Calculated results with some random noise added

A F–W defect pair (F(O)–W(Hf)) in ordered Hf0.5Zr0.5O2 in Pc (ordered alloy) was studied in approximate HSE, where its transition level above valence band (+1/0) equals 4.41 eV.
A vacancy–vacancy defect pair (V(O)–V(O)) in Si2N2O in Cmc21 was studied in approximate HSE, where its transition level above valence band (+2/0) equals 1.48 eV.